- Cs₂Li₂US₄ in C2/m: ML-r²SCAN+rVV10 (remark: without LO-TO splitting) ω_max(Γ) 401 1/cm
- ScVO₄ (101) on top of monoclinic BiVO₄ (010): ML-r²SCAN+rVV10 with HSE06 band edges valence band lineup (ScVO₄ measured from BiVO₄) -0.38 eV
- Rb₈Sr₂La₆Pb₃Br₁₈ in P1̄: ML-r²SCAN ion-clamped dielectric constant (r²SCAN) 4.53
- melt-quenched amorphous GeTe (atomic ratio Ge:Te = 41:59): an ML model of a learned potential mass per unit volume 5.44 g/cm3
- FeAg₂RhC in P4/mmm: ML-r²SCAN E_f 0.18 eV/atom
- RbSbS2 in P-1, As on S's site: ML-r²SCAN+rVV10 with HSE06 band edges (remark: further charges may be stable) (0/-1) defect level above the top of the valence band 1.09 eV
- CsPu(SO₄)₂ in C222: ML-r²SCAN incompressibility 36.2 GPa
- Ba₃Zr₁₂In₃Se₂₅(101̄) surface in P2/m: ML-r²SCAN+rVV10 work function 4.02 eV
- Sr₃Fe₉Bi₆PtRh₃ in Cmcm: ML-r²SCAN intraband plasma frequency 2.28 eV
- melt-quenched amorphous Al–Sr–Zr–Hf–O (14.7 at.% Al, 11.5 at.% Sr, 10.3 at.% Zr, 3.2 at.% Hf and 60.4 at.% O): ML-r²SCAN with HSE06's shift (remark: a learned potential made the glass; this method failed a lab check) predicted E_g (Tauc) 5.49 eV
- ordered MgIn₀.₂₅Ga₁.₇₅SnN₄ in I4̄, gallium-on-magnesium antisite: ML-DD-RSH-CAM (remark: further charges may be stable) (0/-1) defect level above the top of the valence band 3.17 eV
- Sr₅Pd₂Al in I4/mcm: ML-r²SCAN predicted bandgap 0.00 eV
- Td-MoTe₂–1L PdS₂ interface: ML-r²SCAN+rVV10 W_ad (unrelaxed) 0.28 J/m2
- LaThGaN in Cmcm: ML-LDA predicted bandgap 0.00 eV
- Cu3Fe4Ta6O24 in P1: ML-r²SCAN+U and HSE06 static ε_r 29.5
- Y (0001)–1L PdSe₂ interface: ML-r²SCAN+rVV10 W_ad (unrelaxed) 5.46 J/m2
- ZnHf₄N₆(130) surface in Cmcm: an ML model of the study of adsorption in HSE06 (starting from r²SCAN+rVV10's structures) energy of adsorption of CO from the Heyd–Scuseria–Ernzerhof (HSE06) functional -1.31 eV
- melt-quenched amorphous La–Ti–Hf–Al–O (13.3 at.% La, 10.5 at.% Ti, 9.4 at.% Hf, 2.9 at.% Al and 64 at.% O): ML-r²SCAN+rVV10 (remark: a learned potential made the glass) formation energy E_f -3.63 eV/atom
- MgSiB₂ in P4₂/mmc, neutral missing silicon atom, Si-rich conditions: ML-r²SCAN E_form 1.75 eV
- TbHg (110) grown on SiO₂ (001) (I4̄2d), coincidence cell 2: ML-r²SCAN+rVV10 (remark: this method failed a lab check) ideal work of separation 2.55 J/m2
- MnTe₂ in Pa3̄: ML-r²SCAN m_h* 0.52 mₑ
- SrSc₂O₂ in P2₁: ML-r²SCAN shear modulus 25.1 GPa
- TaB/GaAs (001) interface: ML-r²SCAN interface energy 2.04 J/m2
- amorphous Hf43Ta38Mg19 oxide: ML-r²SCAN+rVV10 (remark: a learned potential made the glass) elastic modulus 123 GPa
- Ag₂LuBiTe₄(001) surface in P2/m: ML-r²SCAN+rVV10 ionization potential (IP) 4.78 eV
- I impurity in Ni at T = 800 K: ML-r²SCAN grain-boundary segregation free energy ΔG_seg -1.31 eV
- Na₂AsBr₅ in I4mm: ML-r²SCAN+rVV10 m_h* 1.94 mₑ
- NbWBC in P6̄m2: ML-PBEsol shear modulus 210 GPa
- Mn₃Nb₃InCu₂S₁₅ in Cc: ML-r²SCANh E_f -0.91 eV/atom
- Na2CaMnCl6 in R3: ML-r²SCAN+U+rVV10 electron effective mass m* 15.7 mₑ
- VCrB4 in R-3m: ML-r²SCAN incompressibility 260 GPa
- SnAs₂O₇ in Cm, missing oxygen atom, optimal growth conditions for forming the defect: ML-r²SCAN with HSE06 band edges (remark: further charges may be stable) E_form (E_F at midgap) 0.69 eV